Estimates for ideal, clean interfaces

estimated r2SCAN+rVV10 gives a Ru5Si3(100)/V(110) junction a work of separation of 5.6 J/m².
estimated r2SCAN+rVV10 predicts that a Pd(111)/C-ended Ti3AlC(001) (antiperovskite type) stack (remark: this method has passed no lab check, and failed one on pairs that react) has a work of separation of 4 J/m².
estimated r2SCAN+rVV10 gives C2/m TaSb2(20-1) on Pm-3m ErMg(100) a work of separation of 2.6 J/m².
estimated r2SCAN+rVV10 predicts that a LaCu2(10-10)/ε-GaSe(0001) junction (remark: this method failed a lab check: work of separation) has a work of separation of 0.8 J/m².
estimated r2SCAN+rVV10 gives P42/mnm IrO2(100) on Fm-3m GdSb(100) a work of separation of 3.2 J/m².
estimated r2SCAN+rVV10 gives an IrSi(101)/LiI(100) junction (remark: this method failed a lab check: work of separation) a work of separation of 0.4 J/m².
estimated r2SCAN+rVV10 predicts that a Ti2C(100)/MgRh2O4(100) junction (remark: this method failed a lab check: work of separation) has a work of separation of 6.3 J/m².
estimated r2SCAN+rVV10 gives Pbcn W2C(111) on Im-3m Li(100) a work of separation of 2.7 J/m².
estimated r2SCAN+rVV10 gives Fm-3m LaSb(100) on P42/mcm AgTaF6(001) (remark: this method failed a lab check: work of separation) a work of separation of 1 J/m².
estimated r2SCAN+rVV10 predicts that Pd(001) on Al-ended Ti2AlC(0001) (211 MAX structure) (remark: this method has passed no lab check, and failed one on pairs that react) has a work of separation of 5.1 J/m².
estimated r2SCAN+rVV10 predicts that an AuSn4(110)/ZrN(100) junction has a work of separation of 1.3 J/m².
estimated r2SCAN+rVV10 gives P-6m2 MoP(10-10) on I4/m Ti4O5(001) a work of separation of 2.5 J/m².